Neural-network predictions for materials that may not exist (not simulated directly).

* RbSbO3 (space group P21): ML-r²SCAN+rVV10 electron effective mass m* 0.50 mₑ
* LaYGa₂O₆ (space group Fddd, #70): ML-DFT-r2SCAN electron effective mass m* 0.43 mₑ
* ordered Rb₂.₅Na₀.₅P (space group P-3m1, #164): ML-r²SCAN+rVV10 electron effective mass m* 0.199 mₑ
* TiP₂O₇ (space group C2/c, #15): ML-DFT-r2SCAN electron effective mass m* 3.2 mₑ
* Li₂IrAgH₆ (space group P-3m1, #164): ML-DFT-r2SCAN electron effective mass m* 0.53 mₑ
* SrNb₂O₄ (space group P-62m, #189): ML-r²SCAN+rVV10 electron effective mass m* 1.30 mₑ
* KTlHfS4 (space group P21/m): ML-r²SCAN+rVV10 electron effective mass m* 0.81 mₑ
* Li₂NbO₃ (space group C2/m, #12): ML-DFT-r2SCAN electron effective mass m* 1.85 mₑ
* La₂O₃ (space group R-3c, #167): ML-DFT-r2SCAN electron effective mass m* 0.67 mₑ
* Mn₆O₅F₁₉ (space group Cm, #8): ML-r²SCAN+U+rVV10 electron effective mass m* 11.8 mₑ
* Cs₂Zn₃Te₂S₂ (space group Ima2, #46): ML-DFT-r2SCAN electron effective mass m* 0.30 mₑ
* NaCaBeSi₂O₆F (space group P2₁2₁2₁, #19): ML-DFT-r2SCAN electron effective mass m* 0.52 mₑ
* Ba₂Se₃ (space group Cmc2₁, #36): ML-r²SCAN+rVV10 electron effective mass m* 0.47 mₑ
* ordered BaCa₂Mg₀.₅Zn₀.₅F₈ (space group Immm, #71): ML-DFT-r2SCAN electron effective mass m* 0.64 mₑ
* RbH₃Cl₄ (space group R-3c, #167): ML-DFT-r2SCAN electron effective mass m* 0.47 mₑ
* PbNb2S6 (space group R3): ML-DFT-r2SCAN electron effective mass m* 1.59 mₑ
* MgBi₄Se₇ (space group R3m, #160): ML-r²SCAN+rVV10 electron effective mass m* 0.228 mₑ
* PaIrS₄ (space group P2/m, #10): ML-r²SCAN+rVV10 electron effective mass m* 2.28 mₑ
* MnFe₇Cl₁₆ (space group I-42m, #121): ML-r²SCAN+rVV10 electron effective mass m* 14.5 mₑ
* Rb₁₃Fe₁₇O₃₂ (space group I-4, #82): ML-r²SCAN+U electron effective mass m* 8.4 mₑ
* HgSiF₆ (space group R-3, #148): ML-HSE06 with spin-orbit coupling where it matters electron effective mass m* 0.66 mₑ
* Mn2SiH20C25N12Cl7 (space group P1): ML-r²SCAN+rVV10 electron effective mass m* 7.4 mₑ
* K₂ZnPd₂O₆ (space group C2/m, #12): ML-DFT-r2SCAN electron effective mass m* 2.05 mₑ
* Ca2ZnS3 (space group Pnma): ML-DFT-r2SCAN electron effective mass m* 0.56 mₑ